Estimated by a model fitted to DFT

According to ML-estimated r2SCAN+rVV10, tetragonal BPO4(100)/monoclinic Sc2Si2O7(010) has a work of separation of 0.68 J/m².